| crystal | symmetry | method | bulk modulus [GPa] |
|---|---|---|---|
| FeCu4Al | C2/m | ML-r2SCAN | 153 |
| Ti₅Hg₆H₃Au₂F₁₂ | F4̄3m | ML-r²SCAN+U+rVV10 | 58 |
| ScZrOs4 | P63mc | ML-r2SCAN | 264 |
| La₃InSe₆ | P2₁2₁2 | ML-r2SCAN | 60 |
| NaY₃GeSe₃ | I4₁32 | ML-r2SCAN | 57 |
| Sc₆Ti₂Zn₅Hg | Pmm2 | ML-r2SCAN | 84 |
| CrTeO4 | P21/c | ML-r²SCAN+U | 158 |
| BaAgScF₆ | P3̄1c | ML-r2SCAN | 48.9 |
| Ti₁₆Sn₃WO₄₀ | P1 | ML-r2SCAN | 202 |
| Er₃BN | Pm3̄m | ML-PBEsol | 115 |
| La₂Co₃Sn₅ | Cmc2₁ | ML-r2SCAN | 80 |
| SnNi₃Zn₉ | R32 | ML-r2SCAN | 118 |
| In₃V₂F₉ | R3̄c | ML-r²SCAN+U | 29.0 |
| YGe₃ | Cmcm | ML-r2SCAN | 80 |
| CaAg₆Ga₂ | Cmmm | ML-r2SCAN | 80 |
| CaAlAg₇Sn₃Au₂ | P3m1 | ML-r2SCAN | 81 |